# Neural-network predictions for known or invented materials

formula & space group & method & result \\
\hline
orthorhombic PtMoNiVTa₄(101) surface & #44 & ML-RPBE & OH adsorption energy using the revised PBE functional of Hammer, Hansen and Nørskov -1.64 eV \\
hexagonal Al₃Hf₂ScGe₅(10-12) surface & #194 & ML-r2SCAN meta-GGA & CH₃ adsorption energy (r2SCAN) -0.09 eV \\